Estimates from a network trained on simulations (not first-principles results).

Within ML-r2SCAN meta-GGA, Al2Zr9Sn (P4/mmm, no. 123) is found to have a lowest plasmon energy ħω_pl of 16.5 eV. PdCuZn2 (P4/mmm) was studied in ML-r2SCAN meta-GGA, where its lowest plasmon energy ħω_pl equals 12.6 eV. BiIn3Rh4Ca2 (P-4m2, no. 115) was studied in ML-r2SCAN meta-GGA, where its lowest plasmon energy ħω_pl equals 11.5 eV. Within ML-r2SCAN meta-GGA, Ir2Co2CaSrN3 (Pc, no. 7) is found to have a lowest plasmon energy ħω_pl of 12.9 eV. Within ML-r2SCAN meta-GGA, Bi2Hf7 (P-62m, no. 189) is found to have a lowest plasmon energy ħω_pl of 17.1 eV. Within ML-r2SCAN meta-GGA, MnRuCa2 (P4/mmm, no. 123) is found to have a lowest plasmon energy ħω_pl of 9.5 eV. Within ML-r2SCAN meta-GGA, Zn3PtCa3 (C2/m, no. 12) is found to have a lowest plasmon energy ħω_pl of 10.9 eV. Nb2RuSi2 (P4/mbm) was studied in ML-r2SCAN meta-GGA, where its lowest plasmon energy ħω_pl equals 21.2 eV.